Estimated by a model fitted to DFT

formula & theory & work of separation W_sep [J/m²] \\
\hline
I41/amd Mg2NF(001) on R-3m RbTmS2(0001) & ML-r2SCAN+rVV10 & 0.26 \\